A fitted model's guesses for real and hypothetical materials

Within ML-r²SCAN+rVV10 with HSE06 band edges, CuZn(110)/ML SnO (remark: this method failed a lab check) is found to have an electron barrier of 1.4 eV.
Within ML-r²SCAN+rVV10 with HSE06 band edges, Nb(100)/ML MoS2 (remark: this method failed a lab check) is found to have an electron barrier of 0.8 eV.
Cu(110)/ML PdS2 was studied in ML-r²SCAN+rVV10 with HSE06 band edges (remark: this method failed a lab check), where its electron barrier equals 0.6 eV.
Ru(0001)/ML phosphorene was studied in ML-r²SCAN+rVV10 with HSE06 band edges (remark: this method failed a lab check), where its electron barrier equals 0.5 eV.
Mo(111)/ML PtTe2 was studied in ML-r²SCAN+rVV10 with HSE06 band edges (remark: this method failed a lab check), where its electron barrier equals 1.1 eV.
Ta2Se/ML PdSe2 was studied in ML-r²SCAN+rVV10 with HSE06 band edges (remark: this method failed a lab check), where its electron barrier equals 0.6 eV.
Within ML-r²SCAN+rVV10 with HSE06 band edges, Ir(110)/ML BiOCl (remark: this method failed a lab check) is found to have an electron barrier of -0.2 eV.
Td-MoTe2/ML GeSe was studied in ML-r²SCAN+rVV10 with HSE06 band edges (remark: this method failed a lab check), where its electron barrier equals 1.5 eV.
ZrSiS/ML WSe2 was studied in ML-r²SCAN+rVV10 with HSE06 band edges (remark: this method failed a lab check), where its electron barrier equals 1.4 eV.
Within ML-r²SCAN+rVV10 with HSE06 band edges, Bi(01-12)/ML GaSe (remark: this method failed a lab check) is found to have an electron barrier of 0.8 eV.
Within ML-r²SCAN+rVV10 with HSE06 band edges, Cr(110)/ML PtSe2 (remark: this method failed a lab check) is found to have an electron barrier of 1.2 eV.
Within ML-r²SCAN+rVV10 with HSE06 band edges, TaSe2/ML SnSe2 (remark: this method failed a lab check) is found to have an electron barrier of 0.5 eV.
Within ML-r²SCAN+rVV10 with HSE06 band edges, PdTe2/ML Bi2Se3 (remark: this method failed a lab check) is found to have an electron barrier of -0.6 eV.
PtTe/ML PtSe2 was studied in ML-r²SCAN+rVV10 with HSE06 band edges (remark: this method failed a lab check), where its electron barrier equals 0.8 eV.
Within ML-r²SCAN+rVV10 with HSE06 band edges, Ru(10-11)/ML phosphorene (remark: this method failed a lab check) is found to have an electron barrier of 0.6 eV.
Within ML-r²SCAN+rVV10 with HSE06 band edges, CuZn(110)/ML BiOCl (remark: this method failed a lab check) is found to have an electron barrier of -0.1 eV.
Al(110)/ML PtS2 was studied in ML-r²SCAN+rVV10 with HSE06 band edges (remark: this method failed a lab check), where its electron barrier equals 1.0 eV.
monolayer antimonene on Pt(111) was studied in ML-r²SCAN+rVV10 with HSE06 band edges (remark: this method failed a lab check), where its electron barrier equals 1.0 eV.
Within ML-r²SCAN+rVV10 with HSE06 band edges, Pd(111)/ML ZrS3 (remark: this method failed a lab check) is found to have an electron barrier of 0.4 eV.
Within ML-r²SCAN+rVV10 with HSE06 band edges, Al(111)/ML SnO (remark: this method failed a lab check) is found to have an electron barrier of 1.6 eV.
TaC(100)/ML MoSSe (Se side down) was studied in ML-r²SCAN+rVV10 with HSE06 band edges (remark: this method failed a lab check), where its electron barrier equals 0.4 eV.
Within ML-r²SCAN+rVV10 with HSE06 band edges, monolayer InSe on ZrSiTe (remark: this method failed a lab check) is found to have an electron barrier of 0.9 eV.
Within ML-r²SCAN+rVV10 with HSE06 band edges, NbSe2/ML ZrS2 (remark: this method failed a lab check) is found to have an electron barrier of 0.7 eV.
Within ML-r²SCAN+rVV10 with HSE06 band edges, V(110)/ML GaSe (remark: this method failed a lab check) is found to have an electron barrier of 1.5 eV.